Estimates, from a fitted model

ML-estimated total thermal conductivity [W/(m K)]
BeAl1.93Cr0.07O4 is 21.3
CoF (F-43m) is 14.8
CoZrY is 3.30
Ba1.01Cu0.1Ag0.9Sb is 1.78
bismuth phosphide is 7.7
Pt0.92Fe0.08Se2 is 3.45
BeF13Mg3Na5 is 2.69
Ba0.43Be0.57Se is 1.68
Mo3Ga4Ba11O26 is 1.52
CeOAsSe2 is 0.87
Mn3Si2Te5.94Rh0.06 (P-31c) is 1.65
Fe2SiO5 is 7.5
Eu2CN2Br2 is 2.22
Li3NdO3 is 2.89
PdCr2Al is 14.7
HO0.6Se0.4 (P2_1/c) is 1.47
Ho2HI7 is 0.71
Si2Ge (Fddd) is 60
Zr0.52Ti0.48CoSb (F-43m) is 11.7
CdSiSb2 is 4.68
SrKSb is 1.45
RbAg5Te3 is 0.193
SnH2O2 is 2.98
NaBiOSe is 0.92
Cs2KY0.9Ti0.1Cl6 is 0.74
Cu4MgGe is 46.5
Be2SiSe4 (I-42m) is 7.4
KNbS3 is 1.13
FeSmP3 is 3.38
dibromine pentoxide is 2.19
LiY0.7Lu0.3F4 is 4.32
BePrLiAs2 is 3.35